Estimated by a model fitted to DFT

Li on Ti's site next to a vacancy of O in anatase TiO2 (I41/amd) was studied in ML-estimated HSE06 (remark: shallow levels aren't counted), where its (-/+) level relative to the valence band maximum equals 1.35 eV.

Within surrogate HSE06, Mo on Be's site next to interstitial Cu in wurtzite BeO (P63mc) (remark: shallow levels aren't counted) is found to have a (4-/3-) level relative to the valence band maximum of 9.57 eV.

Within ML-predicted HSE06, Sc_Zr-V_Zr in zircon (ZrSiO₄) (remark: shallow levels aren't counted) is found to have an acceptor ionization energy (-/0) of 1.34 eV.

Within ML-HSE06, P_O-Se_O in wurtzite ZnO (remark: shallow levels aren't counted) is found to have a (0/+) level relative to the valence band maximum of 1.35 eV.

Within ML-HSE06, P_O-Fᵢ in bixbyite In₂O₃ (remark: shallow levels aren't counted) is found to have a (0/2+) level relative to the valence band maximum of 1.92 eV.

Ag_Zr-F_O in monoclinic ordered Hf₀.₅Zr₀.₅O₂ (Pc, #7) (ordered alloy) was studied in ML-HSE06 (remark: shallow levels aren't counted), where its (4-/2-) level relative to the valence band maximum equals 5.48 eV.

Within ML-estimated HSE06, Be_Ga-Feᵢ in hexagonal GaN (remark: shallow levels aren't counted) is found to have a (+/2+) level relative to the valence band maximum of 0.37 eV.

As on C's site next to Pd on Si's site in 4H-SiC (P63mc) was studied in estimated HSE06 (remark: shallow levels aren't counted), where its (0/+) level relative to the valence band maximum equals 0.69 eV.

Re_Zr-Y_Zr in monoclinic ZrO₂ (P2₁/c, #14) was studied in ML-estimated HSE06 (remark: shallow levels aren't counted), where its (0/+) level relative to the valence band maximum equals 2.99 eV.

Within estimated HSE06, Cl_S-Liᵢ in 2H-MoS₂ (P6₃/mmc, #194) (remark: shallow levels aren't counted) is found to have a (+/2+) level relative to the valence band maximum of 0.54 eV.

Within ML-estimated HSE06, Ag_Ga-Mg_Ga in cubic GaAs (remark: shallow levels aren't counted) is found to have a (3-/2-) level relative to the valence band maximum of 0.94 eV.

C on Mg's site next to N on O's site in MgO (Fm-3m) was studied in ML-estimated HSE06 (remark: shallow levels aren't counted), where its (3-/-) level relative to the valence band maximum equals 6.27 eV.

Si_Se-Hᵢ in 2H-WSe₂ was studied in ML-HSE06 (remark: shallow levels aren't counted), where its (-/+) level relative to the valence band maximum equals 0.19 eV.

Naᵢ-Niᵢ in sapphire (Al₂O₃) was studied in estimated HSE06 (remark: shallow levels aren't counted), where its (3+/4+) level relative to the valence band maximum equals 0.39 eV.

Within estimated HSE06, Mo on Si's site next to W on Si's site in HfSiO4 (I41/amd) (remark: shallow levels aren't counted) is found to have a (3-/2-) level relative to the valence band maximum of 6.64 eV.

Li on Si's site next to Mg on Si's site in Si2N2O (Cmc21) was studied in ML-estimated HSE06 (remark: shallow levels aren't counted), where its (5-/4-) level relative to the valence band maximum equals 4.19 eV.